Properties predicted by machine learning for materials that may not exist (not calculations):

[ML-r2SCAN+rVV10] 1T-TaS2 contact to ML PtTe2: unrelaxed work of adhesion = 0.32 J m⁻²
[ML-r2SCAN+rVV10] IrTe2 contact to ML HfS2: unrelaxed work of adhesion = 0.26 J m⁻²
[ML-r2SCAN+rVV10] Nb (100) contact to ML Sb2Te3: unrelaxed work of adhesion = 4.68 J m⁻²
[ML-r2SCAN+rVV10] monolayer InSe on AuIn2(111): unrelaxed work of adhesion = 0.34 J m⁻²
[ML-r2SCAN+rVV10] Sn (101) contact to ML TiS3: unrelaxed work of adhesion = 0.43 J m⁻²
[ML-r2SCAN+rVV10] RhTe2 contact to ML MoSe2: unrelaxed work of adhesion = 0.33 J m⁻²
[ML-r2SCAN+rVV10] Cr (110) contact to ML ZrSe3: unrelaxed work of adhesion = 3.84 J m⁻²
[ML-r2SCAN+rVV10] 1T-TaSe2 contact to ML SnS2: unrelaxed work of adhesion = 0.24 J m⁻²
[ML-r2SCAN+rVV10] Ir (100) contact to ML PbI2: unrelaxed work of adhesion = 1.65 J m⁻²
[ML-r2SCAN+rVV10] Fe (110) contact to ML SnO: unrelaxed work of adhesion = 1.72 J m⁻²
[ML-r2SCAN+rVV10] Ni (111) contact to ML MoSSe (S side down): unrelaxed work of adhesion = 1.48 J m⁻²
[ML-r2SCAN+rVV10] 1T-TaSe2 contact to ML ZrSe3: unrelaxed work of adhesion = 0.30 J m⁻²